Properties predicted by machine learning for materials that may not exist

When glassy SiO$_2$-Al$_2$O$_3$-Ta$_2$O$_5$ (21.4 mol% Al$_2$O$_3$ and 8.4 mol% Ta$_2$O$_5$, balance SiO$_2$) is calculated with ML-HSE06 (remark: a learned potential made the glass), the estimated E$_g$ including tail states is 5.14 eV.

When amorphous As oxynitride with 36% N is calculated with ML-r2SCAN (remark: a learned potential made the glass), the estimated E$_g$ including tail states is 2.33 eV.

When glassy Se$_{33}$As$_{31}$S$_{26}$Sb$_{10}$ is calculated with ML-r2SCAN+D3 (remark: a learned potential made the glass), the estimated E$_{gap}$ (excl. tail states) is 1.73 eV.

When glassy Se$_{57}$Si$_{34}$Sb$_9$ is calculated with ML-r2SCAN+D3 (remark: a learned potential made the glass), the estimated E$_{gap}$ (excl. tail states) is 1.98 eV.

When glassy MgO-doped SiO$_2$ (13 mol% MgO) is calculated with ML-HSE06 (remark: a learned potential made the glass), the estimated E$_g$ including tail states is 5.82 eV.

We ran ML-r2SCAN on glassy SiO$_2$-MgO-TiO$_2$ (42 mol% MgO and 13 mol% TiO$_2$, balance SiO$_2$) (remark: a learned potential made the glass) and found that its estimated E$_g$ including tail states is 3.22 eV.

We ran ML-r2SCAN+D3 on glassy S$_{67}$Sb$_{13}$Ge$_{12}$Ga$_8$ (remark: a learned potential made the glass) and found that its estimated E$_{gap}$ (excl. tail states) is 2.06 eV.

When amorphous S8As13Se68Te11 is calculated with ML-HSE06 (remark: a learned potential made the glass), the estimated E$_{gap}$ (excl. tail states) is 1.94 eV.

When glassy Se$_{87}$Si$_9$Te$_4$ is calculated with ML-HSE06 (remark: a learned potential made the glass), the estimated E$_{gap}$ (excl. tail states) is 2.21 eV.

We ran ML-HSE06 on glassy Se$_{73}$Si$_{16}$Ge$_{11}$ (remark: a learned potential made the glass) and found that its estimated E$_{gap}$ (excl. tail states) is 2.56 eV.

When glassy AlO$_{0.93}$N$_{0.38}$ is calculated with ML-HSE06 (remark: a learned potential made the glass), the estimated E$_g$ including tail states is 3.92 eV.

We ran ML-r2SCAN on glassy SiO$_2$-MgO-Y$_2$O$_3$ (27.7 mol% MgO and 6.4 mol% Y$_2$O$_3$, balance SiO$_2$) (remark: a learned potential made the glass) and found that its estimated E$_g$ including tail states is 4.53 eV.

We ran ML-HSE06 on glassy Sr$_{0.58}$Mg$_{0.42}$O (remark: a learned potential made the glass) and found that its estimated E$_g$ including tail states is 4.00 eV.

When glassy Se$_{77}$Si$_{10}$Te$_7$Sb$_6$ is calculated with ML-r2SCAN+D3 (remark: a learned potential made the glass), the estimated E$_{gap}$ (excl. tail states) is 1.45 eV.

When glassy Ga$_{35}$Se$_{32}$Te$_{21}$Si$_{12}$ is calculated with ML-HSE06 (remark: a learned potential made the glass), the estimated E$_{gap}$ (excl. tail states) is 2.15 eV.

When glassy Se$_{53}$As$_{34}$Sb$_{13}$ is calculated with ML-HSE06 (remark: a learned potential made the glass), the estimated E$_{gap}$ (excl. tail states) is 2.03 eV.

We ran ML-r2SCAN+D3 on glassy S$_{28}$Ge$_{25}$Si$_{24}$Te$_{23}$ (remark: a learned potential made the glass) and found that its estimated E$_{gap}$ (excl. tail states) is 1.51 eV.

When glassy Al$_{0.49}$Si$_{0.43}$Sr$_{0.08}$O$_{1.02}$N$_{0.44}$ is calculated with ML-HSE06 (remark: a learned potential made the glass), the estimated E$_g$ including tail states is 4.33 eV.

We ran ML-r2SCAN on amorphous Si74Ti24Y2 oxynitride with 31% N (remark: a learned potential made the glass) and found that its estimated E$_g$ including tail states is 2.01 eV.

When glassy Si$_{0.53}$Al$_{0.31}$Ti$_{0.16}$O$_{1.41}$N$_{0.29}$ is calculated with ML-HSE06 (remark: a learned potential made the glass), the estimated E$_g$ including tail states is 3.43 eV.

We ran ML-HSE06 on glassy Ge$_{47}$Se$_{38}$Ga$_{15}$ (remark: a learned potential made the glass) and found that its estimated E$_{gap}$ (excl. tail states) is 1.75 eV.

We ran ML-r2SCAN on glassy TiO$_2$/MgO-doped GeO$_2$ (12 mol% TiO$_2$ and 9 mol% MgO) (remark: a learned potential made the glass) and found that its estimated E$_g$ including tail states is 3.45 eV.

We ran ML-HSE06 on glassy Ge$_{0.55}$Ti$_{0.33}$Ca$_{0.12}$O$_{1.74}$N$_{0.09}$ (remark: a learned potential made the glass) and found that its estimated E$_g$ including tail states is 4.06 eV.

When glassy Si$_{0.51}$Ti$_{0.49}$O$_{1.66}$N$_{0.23}$ is calculated with ML-r2SCAN (remark: a learned potential made the glass), the estimated E$_g$ including tail states is 2.37 eV.

When amorphous Si45Al40Y15 oxide is calculated with ML-r2SCAN (remark: a learned potential made the glass), the estimated E$_g$ including tail states is 4.56 eV.

When amorphous Ge31Sb5Te64 is calculated with ML-r2SCAN+D3 (remark: a learned potential made the glass), the estimated E$_{gap}$ (excl. tail states) is 0.89 eV.

We ran ML-r2SCAN+D3 on amorphous Te21S79 (remark: a learned potential made the glass) and found that its estimated E$_{gap}$ (excl. tail states) is 1.59 eV.

We ran ML-HSE06 on amorphous Sb15Ge7S78 (remark: a learned potential made the glass) and found that its estimated E$_{gap}$ (excl. tail states) is 2.40 eV.

We ran ML-r2SCAN+D3 on glassy Te$_{39}$S$_{30}$Ge$_{25}$Sb$_6$ (remark: a learned potential made the glass) and found that its estimated E$_{gap}$ (excl. tail states) is 1.26 eV.

When amorphous Al48Y41As11 oxide is calculated with ML-HSE06 (remark: a learned potential made the glass), the estimated E$_g$ including tail states is 5.07 eV.

When glassy As$_{57}$S$_{24}$Si$_{19}$ is calculated with ML-HSE06 (remark: a learned potential made the glass), the estimated E$_{gap}$ (excl. tail states) is 2.05 eV.

When glassy SiO$_2$-Ta$_2$O$_5$-MgO (27.4 mol% Ta$_2$O$_5$ and 7.6 mol% MgO, balance SiO$_2$) is calculated with ML-r2SCAN (remark: a learned potential made the glass), the estimated E$_g$ including tail states is 3.86 eV.